Estimates for ideal, clean interfaces

* tetragonal indium bismuthide (001)/tetragonal dimolybdenum boride (001) stack: estimated r2SCAN+rVV10 work of separation 2.36 J/m²
* P63/mmc Tm(0001) on I41md NbAs(103): estimated r2SCAN+rVV10 work of separation 3.16 J/m²
* Im-3m W(100) on P6/mmm YB2(10-11): estimated r2SCAN+rVV10 work of separation 4.08 J/m²
* hexagonal Ta2GaC(0001)/cubic lithium selenide (110) stack: estimated r2SCAN+rVV10 (remark: this method failed a lab check: work of separation) work of separation 1.46 J/m²
* cubic Nb3Al2C(100)/cubic LaPb3(100) stack: estimated r2SCAN+rVV10 work of separation 2.43 J/m²
* hexagonal tantalum diboride (10-12)/tetragonal CuMnAs(100) stack: estimated r2SCAN+rVV10 work of separation 3.21 J/m²
* trigonal hafnium ditelluride (0001)/cubic LaMg2(111) stack: estimated r2SCAN+rVV10 work of separation 1.19 J/m²
* cubic vanadium dihydride (111)/rock-salt indium monotelluride (110) stack: estimated r2SCAN+rVV10 work of separation 0.86 J/m²
* copper(111) deposited on tin dioxide (100): estimated r2SCAN+rVV10 (remark: this method failed a lab check: a work of adhesion's change between two substrates) work of separation 1.29 J/m²
* hcp thallium(10-11)/tetragonal Ca4As2O(101) stack: estimated r2SCAN+rVV10 (remark: this method failed a lab check: work of separation) work of separation 0.83 J/m²
* L10 NbIr(110)/orthorhombic ruthenium diboride (110) stack: estimated r2SCAN+rVV10 work of separation 4.86 J/m²
* Pnna BiNbO4(010) on P63/mmc Al5C3N(0001): estimated r2SCAN+rVV10 work of separation 0.63 J/m²
* hcp osmium(0001)/anti-ThCr2Si2-type Gd2BiO2(101) stack: estimated r2SCAN+rVV10 work of separation 2.17 J/m²
* Fm-3m Li2Se(110) on R-3m AgScO2(01-12): estimated r2SCAN+rVV10 work of separation 0.65 J/m²
* tetragonal barium peroxide (001)/tetragonal BaHfN2(001) stack: estimated r2SCAN+rVV10 work of separation 0.75 J/m²
* rutile iridium oxide (110)/AuCu3-type TmIn3(110) stack: estimated r2SCAN+rVV10 work of separation 3.59 J/m²
* yttrium(0001) deposited on layered boron nitride-structured boron nitride (0001): estimated r2SCAN+rVV10 (remark: this method failed its lab check) work of separation 0.37 J/m²
* antiperovskite Ti3AlN(100)/rhombohedral B13C2(0001) stack: estimated r2SCAN+rVV10 work of separation 3.97 J/m²
* cubic TiRu(100)/orthorhombic copper germanium telluride (010) stack: estimated r2SCAN+rVV10 work of separation 2.63 J/m²
* Cmcm TaB(001) on P41212 SiO2(101): estimated r2SCAN+rVV10 (remark: this method failed a lab check: work of separation) work of separation 2.71 J/m²
* cubic YZn(110)/fcc copper(100) stack: estimated r2SCAN+rVV10 work of separation 2.94 J/m²
* tetragonal lanthanum copper oxysulfide (102)/orthorhombic barium magnesium fluoride (010) stack: estimated r2SCAN+rVV10 work of separation 0.75 J/m²
* I4/mcm Hf2Ge(112) on P42/mnm RuO2(101): estimated r2SCAN+rVV10 work of separation 5.2 J/m²
* tetragonal yttrium tetraboride (100)/AlB2-type yttrium disilicide (11-20) stack: estimated r2SCAN+rVV10 work of separation 2.91 J/m²
* tetragonal copper cadmium tin sulfide (001)/rhombohedral LaCuO2(01-12) stack: estimated r2SCAN+rVV10 work of separation 0.66 J/m²
* tetragonal strontium molybdate (101)/orthorhombic InGaN2(010) [wurtzite (10-10)] stack: estimated r2SCAN+rVV10 work of separation 0.88 J/m²
* orthorhombic palladium monogermanide (101)/cementite-type Cr3C(010) stack: estimated r2SCAN+rVV10 work of separation 4.19 J/m²
* P63/mmc Ru(10-10) on P21/c ZrO2(110): estimated r2SCAN+rVV10 (remark: this method failed a lab check: work of separation) work of separation 1.61 J/m²
* rhombohedral bismuth(01-12)/β-Ta2N(0001) stack: estimated r2SCAN+rVV10 work of separation 2.93 J/m²
* orthorhombic silver metasilicate (010)/orthorhombic thallium iodide (010) stack: estimated r2SCAN+rVV10 work of separation 1 J/m²
* cubic PmPo(100)/c-BN(110) stack: estimated r2SCAN+rVV10 (remark: this method failed a lab check: work of separation) work of separation 0.74 J/m²
* Fddd Ag2SeO4(111) on I4/mmm CaO2(001): estimated r2SCAN+rVV10 work of separation 0.57 J/m²